# ML estimates for known or invented materials

[ML-r2SCAN] C22H32N2NiO10 [P1], C and H on each other's sites, charge: 0: close anti-site pair energy = 0.7 eV
[ML-r2SCAN] RhY₇O₁₂ [I2₁2₁2₁, #24], Rh and Y on each other's sites, charge: 0: close anti-site pair energy = 2.3 eV
[ML-r²SCAN+rVV10] Ga2SbP [I-42d], Ga and Sb on each other's sites, charge: 0: close anti-site pair energy = 1.7 eV
[ML-r2SCAN] Sr₃Ga₂O₆ [I4/mmm, #139], Ga and Sr on each other's sites, charge: 0: close anti-site pair energy = 3.7 eV
[ML-r2SCAN] CsPaN₂ [I4̄2d, #122], Cs and Pa on each other's sites, charge: 0: close anti-site pair energy = 4.9 eV
[ML-r2SCAN] Ag2MgInF7 [Imma], In and Mg on each other's sites, charge: 0: close anti-site pair energy = 0.3 eV
[ML-r2SCAN] K(IF₅)₂(HF₂) [I4/mcm, #140], F and I on each other's sites, charge: 0: close anti-site pair energy = 1.3 eV
[ML-r2SCAN] BaPd₂Si₂ [P2₁/c, #14], Pd and Si on each other's sites, charge: 0: close anti-site pair energy = 1.7 eV
[ML-r2SCAN] MnNBr [Pmmn, #59], Mn and Br on each other's sites, charge: 0: close anti-site pair energy = 4.3 eV
[ML-r2SCAN] Mg₃Au₄Zn [P4/mmm, #123], Zn and Au on each other's sites, charge: 0: close anti-site pair energy = 0.2 eV
[ML-r2SCAN] Mn₃RuSi [P4/nmm, #129], Ru and Mn on each other's sites, charge: 0: close anti-site pair energy = 0.2 eV
[ML-r2SCAN] BaS [Pm-3m], S and Ba on each other's sites, charge: 0: close anti-site pair energy = 5.4 eV
[ML-r²SCAN+rVV10] Nd₃SbSe₃ [R3c, #161], Nd and Sb on each other's sites, charge: 0: close anti-site pair energy = 5.9 eV
[ML-r²SCAN+rVV10] MgCdZn₂Se₄ [I4̄2m, #121], Zn and Mg on each other's sites, charge: 0: close anti-site pair energy = -0.1 eV
[ML-r²SCAN+rVV10] ScSiBi₄ [P2/c, #13], Bi and Sc on each other's sites, charge: 0: close anti-site pair energy = 1.5 eV
[ML-r2SCAN] SnPt7 [P-43m], Sn and Pt on each other's sites, charge: 0: close anti-site pair energy = 1.1 eV
[ML-r2SCAN] YIr2Ge2 [I4/mmm], Ge and Ir on each other's sites, charge: 0: close anti-site pair energy = 2.8 eV
[ML-r2SCAN] YZnSbO [P4/nmm, #129], Sb and Zn on each other's sites, charge: 0: close anti-site pair energy = 3.5 eV
[ML-r2SCAN] Mg4Pd5Sb4 [R3m], Pd and Mg on each other's sites, charge: 0: close anti-site pair energy = 1.2 eV
[ML-r2SCAN] Lu21Mn2V4Fe3O48 [P-1], Fe and Lu on each other's sites, charge: 0: close anti-site pair energy = 1.2 eV
[ML-r2SCAN] SrMg2Au [Cmcm], Mg and Sr on each other's sites, charge: 0: close anti-site pair energy = 1.4 eV
[ML-r2SCAN] Pd₂Si₃ [Pbcn, #60], Si and Pd on each other's sites, charge: 0: close anti-site pair energy = 1.7 eV
[ML-r²SCAN+rVV10] Zr₈Co₂Pt [C2/m, #12], Pt and Co on each other's sites, charge: 0: close anti-site pair energy = 0.4 eV
[ML-r²SCAN+rVV10] Sr₃In₂P₄ [Pnnm, #58], In and Sr on each other's sites, charge: 0: close anti-site pair energy = 2.4 eV
[ML-r2SCAN] MgGeAsP [I2₁2₁2₁, #24], Mg and Ge on each other's sites, charge: 0: close anti-site pair energy = 1.5 eV
[ML-r2SCAN] FeTi₁₀Zn₃ [Fm3̄m, #225], Ti and Fe on each other's sites, charge: 0: close anti-site pair energy = 0.7 eV
[ML-r2SCAN] Hf₂SnN₄ [Imma, #74], Sn and Hf on each other's sites, charge: 0: close anti-site pair energy = 0.1 eV
[ML-r2SCAN] Al₅P₃Se₃ [Pmm2, #25], P and Se on each other's sites, charge: 0: close anti-site pair energy = 1.0 eV
[ML-r2SCAN] Nb₆Cu₇ [R3̄m, #166], Cu and Nb on each other's sites, charge: 0: close anti-site pair energy = 0.9 eV
[ML-r2SCAN] MoRu [Pmma, #51], Ru and Mo on each other's sites, charge: 0: close anti-site pair energy = 0.1 eV
[ML-r2SCAN] BaZnO₂ (barium zincate) [I4̄2d, #122], Zn and Ba on each other's sites, charge: 0: close anti-site pair energy = 3.3 eV
[ML-r²SCAN+rVV10] Al4Sb3P [P-43m], P and Sb on each other's sites, charge: 0: close anti-site pair energy = -0.1 eV